Estimated by a model fitted to DFT

formula  theory  remark  work of separation [J/m2]
Nb<sub>5</sub>Te<sub>4</sub>(100) on a rhodium(100) substrate  ML-predicted r2SCAN+rVV10  -  1.82
I-42d CuInSe2(110) on Fm-3m Rb2O(110)  ML-predicted r2SCAN+rVV10  -  1.07
vanadium(100) on an AuSn<sub>4</sub>(001) substrate  ML-predicted r2SCAN+rVV10  -  2.98
LaPd<sub>3</sub>(100) on a ditantalum boride (001) substrate  ML-predicted r2SCAN+rVV10  -  4.87
tantalum(V) nitride (001) on a gold(III) oxide (010) substrate  ML-predicted r2SCAN+rVV10  -  3.4
V<sub>2</sub>GaC(10-10) on a tin(101) substrate  ML-predicted r2SCAN+rVV10  -  1.56
Fd-3m YNi2(110) on Pm-3m LaPb3(100)  ML-predicted r2SCAN+rVV10  -  2.25
P4/mmm BaNb4O6(100) on Fm-3m Pd(110)  ML-predicted r2SCAN+rVV10  -  3.52
chrome carbide (101) on a silver(110) substrate  ML-predicted r2SCAN+rVV10  -  2.32
bismuth oxyselenide (112) on a LaCuO<sub>2</sub>(11-20) substrate  ML-predicted r2SCAN+rVV10  -  0.83
iron(II,III) oxide (100) on a BaCu<sub>2</sub>O<sub>2</sub>(001) substrate  ML-predicted r2SCAN+rVV10  this method failed a lab check: work of separation  1.52
Ta<sub>4</sub>AlC<sub>3</sub>(0001) on a cadmium germanium arsenide (100) substrate  ML-predicted r2SCAN+rVV10  this method failed a lab check: work of separation  2.97
tetrapalladium sulfide (100) on a niobium gallium carbide (0001) substrate  ML-predicted r2SCAN+rVV10  -  4.9
Y(0001) on Ti-ended Ti3AlC2(0001) (312 MAX structure)  ML-predicted r2SCAN+rVV10  this method has passed no lab check, and failed one on pairs that react  3.04
P4/mmm Ca3BN3(110) on Pnma SrCaGe(001)  ML-predicted r2SCAN+rVV10  -  1.25
P63/mmc Ti2AlN(0001) on 4H SiC(10-10)  ML-predicted r2SCAN+rVV10  this method failed a lab check: work of separation  4.6